Q: What does ML-r²SCAN give for tetragonal NiAgAl₂ (#123)?
A: The rms Fermi velocity is 11 ×10⁵ m/s.

Task: estimate the ML-r²SCAN result for tetragonal Zr₂Pt₄S₃As (#115).
Answer: rms Fermi velocity 3.5 ×10⁵ m/s

Q: What does ML-r²SCAN+rVV10 give for tetragonal SrRhBi₂ (#92)?
A: The rms Fermi velocity is 4.2 ×10⁵ m/s.

Task: estimate the ML-r²SCAN result for LaDySc2Pt10Pb2 (P2).
Answer: rms Fermi velocity 3.5 ×10⁵ m/s

Q: What does ML-r²SCAN give for cubic Ta₂V₂Ga₇Co₃Ni (#224)?
A: The rms Fermi velocity is 2.9 ×10⁵ m/s.

Q: What does ML-r²SCAN give for NiPd2Te4 (C2/m)?
A: The rms Fermi velocity is 5.7 ×10⁵ m/s.

Task: estimate the ML-r²SCAN result for Al5V2Fe4Mo (Cmmm).
Answer: rms Fermi velocity 2.1 ×10⁵ m/s

Task: estimate the ML-r²SCAN result for Ag5Fe7 (C2/m).
Answer: rms Fermi velocity 5.3 ×10⁵ m/s